Surrogate-model predictions (not simulated directly)

| Crystal | Symmetry | Case | Theory | Result |
|---|---|---|---|---|
| Ba$_{3}$Ac$_{6}$Zn$_{3}$SO$_{16}$ | I4/mcm | temperature: 300 | ML-r²SCAN | mean lattice thermal conductivity with one isotope of each element at 300 K by the Boltzmann equation in r2SCAN 1.41 W/(m K) |
| CsSc3InCN6O8 | P21/c | at 300 K | ML-r²SCAN | isotopically pure lattice thermal conductivity 1.81 W/(m K) |
| Cd2BN2Cl | Pnma | at 300 K | ML-r²SCAN | isotopically pure lattice thermal conductivity 1.94 W/(m K) |
| PbSn$_{2}$GeTe$_{4}$ | Cm | temperature: 300 | ML-r2SCAN+rVV10 | mean lattice thermal conductivity with one isotope of each element at 300 K by the Boltzmann equation in r2SCAN 0.92 W/(m K) |
| SrIrF$_{5}$ | C2/c | calculated at 300 K | ML-r²SCAN | isotopically pure lattice thermal conductivity 2.27 W/(m K) |
| PbYF5 | C2/c | at 300 K | ML-r²SCAN | isotopically pure lattice thermal conductivity 1.38 W/(m K) |
| Ga2Sn2O5 | P21/c | at 300 K | ML-r2SCAN+U | isotopically pure lattice thermal conductivity 3.3 W/(m K) |
| ErNbN2 | I-4 | - | ML-r²SCAN | mean lattice thermal conductivity with one isotope of each element at 300 K by the Boltzmann equation in r2SCAN 22.4 W/(m K) |
| Rb8CuIn11 | P-1 | temperature: 300 | ML-r²SCAN | mean lattice thermal conductivity with one isotope of each element at 300 K by the Boltzmann equation in r2SCAN 0.277 W/(m K) |
| SrTi2F11 | P-1 | at 300 K | ML-r²SCAN | isotopically pure lattice thermal conductivity 1.01 W/(m K) |
| Ca$_{9}$Bi$_{2}$Te$_{6}$ | Cmc2$_{1}$ | calculated at 300 K | ML-r2SCAN+rVV10 | isotopically pure lattice thermal conductivity 1.13 W/(m K) |
| ordered PbSe$_{0.5}$S$_{0.5}$ | Pmc2$_{1}$ | temperature: 300 | ML-r2SCAN+rVV10 | mean lattice thermal conductivity with one isotope of each element at 300 K by the Boltzmann equation in r2SCAN 1.06 W/(m K) |